Estimates for ideal, clean interfaces

{"compound": "tetragonal silver aluminum telluride (110)/hexagonal cadmium selenide (11-20) junction", "method": "estimated r2SCAN+rVV10", "interface separation energy [J/m2]": 0.28}
{"compound": "tetragonal PaAs2(001)/rhombohedral B13C2(0001) junction", "method": "estimated r2SCAN+rVV10", "interface separation energy [J/m2]": 2.25}
{"compound": "Rh(111) on WSi2(101) (molybdenum disilicide structure)", "method": "estimated r2SCAN+rVV10", "remark": "this method has passed no lab check, and failed one on pairs that react", "work of interfacial separation per unit area [J/m2]": 4.7}
{"compound": "Cmcm YGe3(010) on Fm-3m CeO2(111)", "method": "estimated r2SCAN+rVV10", "remark": "this method failed a lab check: work of separation", "interface separation energy [J/m2]": 2.27}
{"compound": "tetragonal Ta4N5(100)/hexagonal titanium(10-10) junction", "method": "estimated r2SCAN+rVV10", "interface separation energy [J/m2]": 4.67}
{"compound": "orthorhombic zirconium disilicide (010)/orthorhombic Ca3SiO(100) junction", "method": "estimated r2SCAN+rVV10", "remark": "this method failed a lab check: work of separation", "interface separation energy [J/m2]": 1.46}
{"compound": "orthorhombic chromium monoboride (111)/orthorhombic zirconium pentatelluride (010) junction", "method": "estimated r2SCAN+rVV10", "interface separation energy [J/m2]": 0.74}
{"compound": "cubic lanthanum bismuthide (100)/hexagonal cadmium sulfide (10-10) junction", "method": "estimated r2SCAN+rVV10", "remark": "this method failed a lab check: work of separation", "interface separation energy [J/m2]": 0.79}